Estimated by a model fitted to DFT

diamond (carbon), complex of a germanium substitutional and a zinc substitutional by ML-estimated HSE06 => complex binding energy (energy cost of separating the pair) for neutral defects 1.96 eV
hafnium dioxide (HfO$_{2}$) (Pca2$_{1}$), complex of hafnium-site iron and interstitial oxygen by surrogate HSE06 => complex binding energy (energy cost of separating the pair) for $\mathrm{Fe_{Hf}}$ (q = -2) + $\mathrm{O_{i}}$ (q = -2) ⇌ ($\mathrm{Fe_{Hf}}$–$\mathrm{O_{i}}$) (q = -4) -0.09 eV
4H-carborundum, complex of a carbon-on-silicon antisite defect and an interstitial iron atom by ML-estimated HSE06 => complex binding energy (energy cost of separating the pair) for $\mathrm{C_{Si}}$ (q = 0) + $\mathrm{Fe_{i}}$ (q = 0) ⇌ ($\mathrm{C_{Si}}$–$\mathrm{Fe_{i}}$) (q = 0) 0.91 eV
rock-salt magnesium monoxide, complex of oxygen-site fluorine and an interstitial lithium atom by ML-predicted HSE06 => complex binding energy (energy cost of separating the pair) for Fermi energy at the valence band edge -0.48 eV
wurtzite gallium mononitride (P6$_{3}$mc), complex of gallium-site calcium and gallium-site nickel by ML-predicted HSE06 => complex binding energy (energy cost of separating the pair) for $\mathrm{Ca_{Ga}}$ (q = -1) + $\mathrm{Ni_{Ga}}$ (q = 0) ⇌ ($\mathrm{Ca_{Ga}}$–$\mathrm{Ni_{Ga}}$) (q = -1) 0.28 eV
cubic gallium monoarsenide, complex of arsenic-site phosphorus and gallium-site zinc by estimated HSE06 => complex binding energy (energy cost of separating the pair) for $\mathrm{P_{As}}$ (q = 0) + $\mathrm{Zn_{Ga}}$ (q = -1) ⇌ ($\mathrm{P_{As}}$–$\mathrm{Zn_{Ga}}$) (q = -1) 0.06 eV
zinc-blende boron nitride, complex of boron-site yttrium and an interstitial oxygen atom by ML-HSE06 => complex binding energy (energy cost of separating the pair) for $\mathrm{Y_{B}}$ (q = +2) + $\mathrm{O_{i}}$ (q = 0) ⇌ ($\mathrm{Y_{B}}$–$\mathrm{O_{i}}$) (q = +2) 1.4 eV
zinc-blende SiGe (F-43m), In on Si's site next to Sn on Si's site, an ordered alloy by surrogate HSE06 => complex binding energy (energy cost of separating the pair) for $\mathrm{In_{Si}}$ (q = -1) + $\mathrm{Sn_{Si}}$ (q = 0) ⇌ ($\mathrm{In_{Si}}$–$\mathrm{Sn_{Si}}$) (q = -1) -0.08 eV
zinc-blende indium monophosphide (F$\bar{4}$3m), complex of indium-site carbon and the indium vacancy by estimated HSE06 => complex binding energy (energy cost of separating the pair) for neutral defects 1.69 eV
β-gallia, complex of gallium-site potassium and gallium-site magnesium by ML-estimated HSE06 => complex binding energy (energy cost of separating the pair) for $\mathrm{K_{Ga}}$ (q = 0) + $\mathrm{Mg_{Ga}}$ (q = 0) ⇌ ($\mathrm{K_{Ga}}$–$\mathrm{Mg_{Ga}}$) (q = 0) 0.93 eV
hafnon (hafnium(IV) silicate), complex of silicon-site beryllium and silicon-site phosphorus by ML-estimated HSE06 => complex binding energy (energy cost of separating the pair) for Fermi energy at mid-gap 0.63 eV
tetragonal SrTiO3 (I4/mcm), Sn on Ti's site next to a vacancy of Ti by surrogate HSE06 => complex binding energy (energy cost of separating the pair) for $\mathrm{Sn_{Ti}}$ (q = 0) + $\mathrm{V_{Ti}}$ (q = -4) ⇌ ($\mathrm{Sn_{Ti}}$–$\mathrm{V_{Ti}}$) (q = -4) -0.11 eV
CuAu-I ordered GaInAs$_{2}$ (P$\bar{4}$m2), complex of an indium-on-arsenic antisite defect and indium-site magnesium, ordered alloy by surrogate HSE06 => complex binding energy (energy cost of separating the pair) for Fermi energy at the valence band edge 0.72 eV
indium gallium zinc oxide (InGaZnO$_{4}$) (P2/m), complex of zinc-site arsenic and interstitial oxygen, ordered alloy by surrogate HSE06 => complex binding energy (energy cost of separating the pair) for neutral defects 1.55 eV
sphalerite (zinc(II) sulfide), complex of zinc-site aluminum and zinc-site tin by ML-predicted HSE06 => complex binding energy (energy cost of separating the pair) for Fermi energy at the conduction band edge 1 eV
wurtzite AlN (P63mc), Fe on Al's site next to Sc on Al's site by ML-estimated HSE06 => complex binding energy (energy cost of separating the pair) for $\mathrm{Fe_{Al}}$ (q = 0) + $\mathrm{Sc_{Al}}$ (q = 0) ⇌ ($\mathrm{Fe_{Al}}$–$\mathrm{Sc_{Al}}$) (q = 0) 0.05 eV